Cl2CsF8Na [C2/m]
functional: ML-DFT-r2SCAN
electron band mass: 3.5 m_0